Machine-learning estimates for possibly hypothetical materials

| Crystal | Space group | Case | Method | Energy to exchange two nearby atoms [eV] |
|---|---|---|---|---|
| YSc2Ir | Pnma | Ir and Sc on each other's sites, charge: 0 | ML-r²SCAN | 3.29 |
| In₅Ni₄P₂SrY₄ | C2 | interchange of one Ni atom and one Sr atom, charge: 0 | ML-r²SCAN | 3.38 |